Hf<sub>2</sub>ScAs<sub>3</sub> [R-3m, rhombohedral], (10-14) facet; ML-DFT-r2SCAN; meta-GGA (r2SCAN) adsorption energy for *H -0.16 eV
LaTh2Ru3 [P2/c]; ML-DFT-r2SCAN; G 26.4 GPa
Hg<sub>2</sub>Co<sub>3</sub>Sc<sub>15</sub>Se<sub>5</sub> [P6<sub>3</sub>/mmc, hexagonal]; ML-r²SCAN+rVV10; G 45.9 GPa
Ca<sub>2</sub>SbF [P2<sub>1</sub>/c, monoclinic]; ML-HSE06+D3; estimated electronic band gap 1.78 eV
RbTmZrSe4 [P-1]; ML-DFT-HSE06; ion-clamped dielectric constant 5.58
La2As [P4/nmm], (001) surface; ML-r²SCAN+rVV10; work function φ 2.46 eV
junction between La<sub>0.5</sub>Bi<sub>0.5</sub>InO<sub>3</sub> and K<sub>0.5</sub>Ag<sub>0.5</sub>TaO<sub>3</sub> (substrate: AgTaO<sub>3</sub>(001)); an ML model of a dielectric-dependent hybrid + spin-orbit coupling (remark: this method failed a lab check); band offset CBM(K<sub>0.5</sub>Ag<sub>0.5</sub>TaO<sub>3</sub>) − CBM(La<sub>0.5</sub>Bi<sub>0.5</sub>InO<sub>3</sub>) -1.08 eV
BiFeO<sub>3</sub>(11-20)/YF<sub>3</sub>(111); ML-r²SCAN+rVV10 with HSE06 band edges; band offset VBM(BiFeO<sub>3</sub>) − VBM(YF<sub>3</sub>) 3.41 eV